ML-HSE06 predicts that cubic Y₄AgBiS₈ [P4̄3m] has a predicted band gap E_g of 2.58 eV.
ML-r2SCAN gives orthorhombic Hf₂GaSi₃(100) [Amm2] a work function of 4.16 eV.
ML-r2SCAN predicts that amorphous Si71Ce21Al8 oxide (remark: a learned potential made the glass) has an energy of formation of -2.88 eV per atom.
ML-r2SCAN+U predicts that monoclinic CuBr₂·4H₂O [P2₁/c] has a shear modulus of 8.8 GPa.
ML-r2SCAN predicts that the (01-12) surface of Ti2RhN [R-3m] has a work function of 3.84 eV.
ML-r2SCAN+rVV10 gives orthorhombic HfSn₂O₆ [Pmn2₁] a predicted band gap E_g of 2.54 eV.
ML-r2SCAN predicts that a-ZrO₂ with a MoRu overlayer (remark: a learned potential made the glass) has a W_sep (unrelaxed) of 2.71 J/m^2.
ML-r2SCAN+rVV10 with HSE06 band edges predicts that a film of rhombohedral GeTe(112̄0) on InP(111)B has a valence band offset E_v(GeTe) − E_v(InP) of 0.70 eV.
ML-r2SCAN gives non-crystalline Y₄₆Zr₃₆B₁₈ (remark: a learned potential made the glass; the modulus is about 15% above a fully relaxed glass's) an E of 54 GPa.
ML-r2SCAN+U gives monoclinic Cs₂UBr₄F₂ [C2/m] a predicted band gap E_g of 2.05 eV.
ML-r2SCAN gives trigonal Nb₂O₂As [P3̄m1] a formation energy per atom of -1.74 eV per atom.
ML-r2SCAN gives cubic P₅₃Se(110) [F4̄3m] a specific surface energy of 0.48 J/m^2.
ML-r2SCAN+rVV10 gives monoclinic HfZr₂Cl₆ [Cm] a formation energy per atom of -1.97 eV per atom.
ML-r2SCAN+U gives rhombohedral Li₂VRh₃O₈ [R3̄m] a predicted band gap E_g of 0.59 eV.
ML-r2SCAN gives Mg as a dilute alloying solute in cubic Ir [Fm3̄m] a solution energy relative to the elemental solute of -0.77 eV.
ML-GW (G0W0 from r2SCAN) predicts that rhombohedral BiAsTe₃ [R3̄] has a predicted band gap E_g of 0.84 eV.
ML-r2SCAN with HSE06 band edges predicts that NbAu2 on Si(110), with segregated N (remark: this method failed a lab check) has an n-type Schottky barrier height of 0.56 eV.
ML-r2SCAN+rVV10 predicts that the (114) surface of Ag2CuAsS4 [I-4] has a specific surface energy of 0.52 J/m^2.
ML-r2SCAN predicts that monoclinic Sr₂GaBiP [P2₁/m] has a compression modulus of 32.7 GPa.
ML-r2SCAN predicts that tetragonal Ag₂TaNbO₆ [P4/mmm] (remark: without LO-TO splitting) has a highest phonon wavenumber at q = 0 (without LO–TO splitting) of 838 1/cm.
ML-r2SCAN predicts that monoclinic MgSiP₂(101) [P2₁/c] has a specific surface energy of 0.74 J/m^2.
ML-r2SCAN predicts that orthorhombic SrY₈ [Fmmm] has a predicted band gap E_g of 0.00 eV.
ML-r2SCAN gives (La₂O₃)₀.₃₆₁(BaO)₀.₅₃₁(SrO)₀.₁₀₉ glass (remark: a learned potential made the glass) a static dielectric constant ε_0 of 20.4.
ML-r2SCAN gives tetragonal NaLi₃Si₂Hg₂Se₈ [I4̄2m] an effective mass of a hole (m*_h) of 1.30 m_0.
ML-r2SCAN+rVV10 predicts that tetragonal BaBi₂Nb₂O₉(001) [I4/mmm] has a specific surface energy of 0.94 J/m^2.
an ML model of a dielectric-dependent hybrid with spin–orbit coupling gives β-AlGaO3/β-Ga2O3 on β-Al1.25Ga0.75O3(−201) (remark: this method failed a lab check) a conduction band offset E_c(β-Ga₂O₃) − E_c(β-AlGaO₃) of -0.92 eV.
ML-r2SCAN predicts that monoclinic Fe₅Co₇GeB₃ [C2/m] has an intrinsic resistivity at 300 K of 32.0 uOhm cm.
ML-r2SCAN+rVV10 with HSE06 band edges predicts that Sn(100) on BN(110) (zinc blende structure) has an n-type Schottky barrier height of 2.29 eV.
ML-r2SCAN+rVV10 gives Si₅₉N₁₀O₁₅H₁₆ glass (2.040 g/cc) (remark: a learned potential made the glass) a formation energy E_f of -0.61 eV per atom.
ML-r2SCAN gives triclinic Ca₂Cd₄CuRu₇O₂₃ [P1̄] a compression modulus of 158 GPa.
ML-r2SCAN+rVV10 with HSE06 band edges predicts that a film of Sn₂S₃(001) on ZnGeO₃(0001) has a valence band offset E_v(Sn₂S₃) − E_v(ZnGeO₃) of 1.83 eV.
ML-r2SCAN gives monoclinic LiMn₃O₆(112) [Cm] (from the bulk band edges) a VBM depth below vacuum of 6.36 eV.